# Output of a DFT surrogate (not first-principles results)

1. Al3ZnNi3Ag6Pt2 (space group P21/m): ML-r2SCAN Drude plasma frequency 5.07 eV
2. CaRhPd2Si2 (space group P-3m1): ML-r2SCAN Drude plasma frequency 5.01 eV
3. IrPtSn (space group P6_3/mmc): ML-r2SCAN Drude plasma frequency 4.63 eV
4. LaCo2Ni (space group P6/mmm): ML-r2SCAN Drude plasma frequency 2.77 eV